Estimates for ideal, clean interfaces

ML-predicted r²SCAN+rVV10 run on Fm-3m TiC(100) on P63/mmc NiAs(10-10) finished: work of interfacial separation = 1.58 J/m^2
ML-predicted r²SCAN+rVV10 run on P63/mmc NiSb(10-11) on Pnma Nb2C(100) finished: work of interfacial separation = 3.67 J/m^2
ML-predicted r²SCAN+rVV10 run on Lu2Ti2O7(100)/Y2Ti2O7(100) interface finished: work of interfacial separation = 1.72 J/m^2
ML-predicted r²SCAN+rVV10 run on Nb3B4(001)/ZrTe3(001) interface finished: work of interfacial separation = 2.06 J/m^2